Estimates from a network trained on simulations for real and hypothetical materials (not simulated directly):

Compound & Space group & Method & ε″ (interband, 2 eV) \\
\hline
TbNpAl10Ru12 & No. 156 & ML-r2SCAN & 16.2 \\